the NaSbO3–CaHf0.25Sn0.75O3 heterointerface, strained to YInO3 (001) was studied in an ML model of a dielectric-dependent hybrid+SOC (remark: this method failed a lab check), where its hole barrier from the first layer into the second equals 0.02 eV.

the β-Ga2O3–β-(Al0.125Ga0.875)2O3 heterointerface, strained to β-Ga2O3 (001) was studied in an ML model of a dielectric-dependent hybrid+SOC (remark: this method failed a lab check), where its hole barrier from the first layer into the second equals 0.00 eV.

Within an ML model of a dielectric-dependent hybrid+SOC, the Sr0.5Ca0.5SnO3–PbHfO3 heterointerface, strained to LaScO3 (001) (remark: this method failed a lab check) is found to have a hole barrier from the first layer into the second of -1.46 eV.

the Sr0.5Pb0.5TiO3–LaAl0.5In0.5O3 heterointerface, strained to SrTiO3 (001) was studied in an ML model of a dielectric-dependent hybrid+SOC (remark: this method failed a lab check), where its hole barrier from the first layer into the second equals 1.28 eV.

the β-AlGaO3–β-Al0.25In0.25Ga1.5O3 heterointerface, strained to β-Al0.5Ga1.5O3 (010) was studied in an ML model of a dielectric-dependent hybrid+SOC (remark: this method failed a lab check), where its hole barrier from the first layer into the second equals -0.04 eV.

the Ca0.5Pb0.5TiO3–NaTa0.25Sb0.75O3 heterointerface, strained to Ca0.5Pb0.5Zr0.5Ge0.5O3 (001) was studied in an ML model of a dielectric-dependent hybrid+SOC (remark: this method failed a lab check), where its hole barrier from the first layer into the second equals 1.88 eV.

Within an ML model of a dielectric-dependent hybrid+SOC, Ca0.5Pb0.5Hf0.25Sn0.75O3/BaSnO3 on LaScO3(001) (remark: this method failed a lab check) is found to have a hole barrier from the first layer into the second of 1.34 eV.

Within an ML model of a dielectric-dependent hybrid+SOC, the PbSnO3–PbZr0.5Hf0.5O3 heterointerface, strained to LaInO3 (001) (remark: this method failed a lab check) is found to have a hole barrier from the first layer into the second of -0.30 eV.

Within an ML model of a dielectric-dependent hybrid+SOC, the BiScO3–Ba0.5Sr0.5Zr0.5Ge0.5O3 heterointerface, strained to SrZrO3 (001) (remark: this method failed a lab check) is found to have a hole barrier from the first layer into the second of 0.94 eV.

Within an ML model of a dielectric-dependent hybrid+SOC, the β-AlIn0.25Ga0.75O3–β-(Al0.75In0.25)2O3 heterointerface, strained to β-In0.25Ga1.75O3 (010) (remark: this method failed a lab check) is found to have a hole barrier from the first layer into the second of 0.17 eV.

Within an ML model of a dielectric-dependent hybrid+SOC, the PbTiO3–KNbO3 heterointerface, strained to Y0.5Bi0.5ScO3 (001) (remark: this method failed a lab check) is found to have a hole barrier from the first layer into the second of 0.93 eV.

the Ba0.5Pb0.5Hf0.25Sn0.75O3–Sr0.5Pb0.5ZrO3 heterointerface, strained to GdScO3 (001) was studied in an ML model of a dielectric-dependent hybrid+SOC (remark: this method failed a lab check), where its hole barrier from the first layer into the second equals -0.79 eV.

Within an ML model of a dielectric-dependent hybrid+SOC, the LaScO3–YSc0.25In0.75O3 heterointerface, strained to La0.5Y0.5Al0.25Lu0.75O3 (001) (remark: this method failed a lab check) is found to have a hole barrier from the first layer into the second of -0.04 eV.

Within an ML model of a dielectric-dependent hybrid+SOC, the K0.5Ag0.5Ta0.75Nb0.25O3–KNbO3 heterointerface, strained to K0.5Ag0.5TaO3 (001) (remark: this method failed a lab check) is found to have a hole barrier from the first layer into the second of 0.14 eV.

the KNbO3–SrHfO3 heterointerface, strained to KTaO3 (001) was studied in an ML model of a dielectric-dependent hybrid+SOC (remark: this method failed a lab check), where its hole barrier from the first layer into the second equals 0.40 eV.

Within an ML model of a dielectric-dependent hybrid+SOC, the K0.5Ag0.5NbO3–LaScO3 heterointerface, strained to SrTiO3 (001) (remark: this method failed a lab check) is found to have a hole barrier from the first layer into the second of 0.41 eV.